The (10-1) surface plane of magnesium platinum oxide Mg₂PtO₄ (space group No. 13) was studied in ML-r²SCAN, where its E_surf equals 1.53 J m⁻².

The (111) surface of Hf6ThMgZn7Rh2 (space group Fm-3m) was studied in ML-r²SCAN, where its E_surf equals 1.70 J m⁻².

Within ML-r²SCAN, the (211) surface of RbLi3GeO4 (space group I4/m) is found to have an E_surf of 0.77 J m⁻².

The (112) surface plane of RuC₆O₆B₂F₈ (space group No. 87) was studied in ML-r²SCAN+rVV10, where its E_surf equals 0.11 J m⁻².

Within ML-r²SCAN, the (311) surface plane of Zr-V-Ru compound ZrVRu₂ (space group No. 225) is found to have an E_surf of 2.22 J m⁻².

The (101) surface plane of Hf₃Si₄Se (space group No. 119) was studied in ML-r²SCAN, where its E_surf equals 1.39 J m⁻².

The (10-11) surface of Ca3SeS2 (space group P-3m1) was studied in ML-r²SCAN, where its E_surf equals 0.74 J m⁻².

Within ML-r²SCAN, the (100) surface plane of zirconium niobium nitride ZrNb₃N₃ (space group No. 221) is found to have an E_surf of 1.64 J m⁻².

The (0001) surface plane of scandium samarium thorium nitride ScSm₂Th₄N₇ (space group No. 194) was studied in ML-r²SCAN, where its E_surf equals 1.43 J m⁻².

Within ML-r²SCAN, the (211) surface plane of GeIr₃ (space group No. 221) is found to have an E_surf of 2.14 J m⁻².

The (011) surface plane of MgGe₄O₈ (space group No. 44) was studied in ML-r²SCAN, where its E_surf equals 0.63 J m⁻².

Within ML-r²SCAN, the (10-1) surface plane of Zr₄Ge₃N₂ (space group No. 12) is found to have an E_surf of 1.10 J m⁻².